crystal & space group & case & functional & remark & result \\
\hline
Ga$_{6}$Y$_{10}$Ca$_{5}$Ge$_{5}$B$_{16}$ & C2/m & - & ML-DFT (r2SCAN) & - & ρ(300 K) 57 uOhm cm \\
GaYBaO$_{4}$ & P2$_{1}$2$_{1}$2 & - & ML-DFT (r2SCAN) & - & electron effective mass 0.5 m_0 \\
Ga$_{3}$Ir & I2$_{1}$2$_{1}$2$_{1}$ & neutral vacancy on the gallium sublattice ($\mathrm{V_{Ga}}$), Ga-rich & ML-DFT (r2SCAN) & - & formation energy 0.8 eV \\
C4SeS3 & P-1 & neutral S vacancy, S-rich & ML-r²SCAN+rVV10 & - & formation energy 0.9 eV \\
monolayer MoSi2N4 on Td-WTe2 & - & - & ML-r²SCAN+rVV10 & - & work per unit area to rigidly separate the interface 0.3 J/m^2 \\
Cu$_{7}$AgBa$_{2}$ & P$\bar{4}$m2 & neutral vacancy on the copper sublattice ($\mathrm{V_{Cu}}$), Cu-rich & ML-DFT (r2SCAN) & - & formation energy 0.2 eV \\
Ca$_{6}$Se$_{5}$S & C2/m & at 300 K & ML-r²SCAN+rVV10 & - & isotope-pure lattice thermal conductivity (LTC) 11 W m-1 K-1 \\
Mg2SbRu2O4F10 & P21 & - & ML-hybrid DFT (HSE06) & - & estimated electronic band gap 2.0 eV \\
PdMgLi$_{2}$O$_{4}$ & I$\bar{4}$ & - & ML-PBE0 & - & high-frequency dielectric constant 4.4 \\
NdCo9Si2 & I41/amd & (001) surface & ML-DFT (r2SCAN) & - & surface energy 2.1 J/m^2 \\
Sm4Re3Si5 & C2221 & (100) surface & ML-DFT (r2SCAN) & - & workfunction 3.9 eV \\
ScRh/GaN(0001) stack & - & - & ML-r²SCAN with HSE06 band edges & this method failed a lab check & n-type Schottky barrier 0.7 eV \\
Ni$_{4}$Ba$_{2}$SbP$_{3}$ & P$\bar{4}$m2 & - & ML-DFT (r2SCAN) & - & K$_{0}$ 88 GPa \\
MoNi$_{6}$Se$_{12}$(11$\bar{2}$0) surface & R$\bar{3}$ & - & ML-DFT (r2SCAN) & - & surface energy 0.4 J/m^2 \\
amorphous (Hf$_{0.56}$Si$_{0.31}$Ti$_{0.13}$)O$_{2}$ & - & - & ML-r²SCAN with HSE06's shift & a learned potential made the glass; this method failed a lab check & estimated E$_{g}$ (Tauc) 4.4 eV \\
Al$_{3}$Zr & P4/mmm & - & ML-DFT (r2SCAN) & - & estimated electronic band gap 0.0 eV \\
FeBi$_{2}$O$_{5}$ & Pnnm & - & ML-hybrid DFT (HSE06) & - & high-frequency dielectric constant 6.3 \\
DyNi4In & Cmmm & - & ML-DFT (r2SCAN) & - & enthalpy of formation -0.4 eV/atom \\
Ga$_{3}$Ac(111) surface & Pm$\bar{3}$m & - & an ML model of the study of adsorption in HSE06+D4 (starting from r²SCAN's structures) & - & energy change on oxygen adsorption using the HSE06 hybrid functional with Grimme's D4 dispersion -1.2 eV \\
Mo4Ta3O14 & P42/mnm & (001) surface & ML-DFT (r2SCAN) & - & surface energy 1.5 J/m^2 \\
RuLiNb(11$\bar{2}$0) surface & P6$_{3}$/mmc & - & ML-RPBE & - & DFT-RPBE CO adsorption energy -2.0 eV \\
amorphous Mg-Zr-O (cation ratio Mg:Zr = 80:20) & - & - & ML-r²SCAN+rVV10 & a learned potential made the glass & ΔE$_{f}$ -3.1 eV/atom \\
hexagonal Tb$_{3}$CuSiSe$_{7}$ & P6$_{3}$ & Co atom occupying a Cu lattice site & ML-hybrid DFT (HSE06) & further charges may be stable; 4f levels left out & (+/0) defect level above the top of the valence band 1.3 eV \\
Ti5Ge3 on 6H-SiC(0001) & - & - & ML-r²SCAN with HSE06 band edges & this method failed a lab check & n-type Schottky barrier 0.7 eV \\
Hf(0001)/TiO$_{2}$(101) (rutile structure) interface & - & - & ML-r²SCAN+rVV10 with HSE06 band edges & - & n-type Schottky barrier 0.3 eV \\
Ba$_{0.5}$Ca$_{0.5}$HfO$_{3}$–BiLuO$_{3}$ heterointerface, pseudomorphic on SrTiO$_{3}$(001) & - & - & an ML model of a dielectric-dependent hybrid + spin-orbit coupling & this method failed a lab check & VBO (first layer relative to the second layer) -1.5 eV \\
β-Al0.75In0.5Ga0.75O3/β-Ga2O3 on β-Al0.5Ga1.5O3(−201) & - & - & an ML model of a dielectric-dependent hybrid + spin-orbit coupling & this method failed a lab check & VBO (first layer relative to the second layer) 0.3 eV \\
cubic CsF(100)/fcc Al(100) interface & - & - & ML-r²SCAN+rVV10 & this method failed a lab check & work of separation W$_{sep}$ 0.4 J/m^2 \\
NbYSrBaO$_{6}$ & F$\bar{4}$3m & - & ML-DFT (r2SCAN) & - & estimated electronic band gap 3.4 eV \\
BaCaGa4O8 & P21 & - & ML-DFT (r2SCAN) & - & ε$_{s}$ 11 \\
In$_{0.1875}$Ga$_{0.8125}$As$_{0.375}$P$_{0.625}$–Hg$_{0.1875}$Zn$_{0.375}$Mg$_{0.4375}$S$_{0.4375}$Se$_{0.5625}$ heterointerface, pseudomorphic on Si$_{0.5}$Ge$_{0.5}$(110) & - & - & ML-HSE06 + spin-orbit coupling & this method failed a lab check & VBO (first layer relative to the second layer) 1.0 eV \\
tetragonal MgAs$_{4}$(100) on a X$_{1}$-La$_{2}$SiO$_{5}$(100) substrate & - & - & ML-r²SCAN+rVV10 with HSE06 band edges & - & VBO (film relative to the substrate) 2.8 eV \\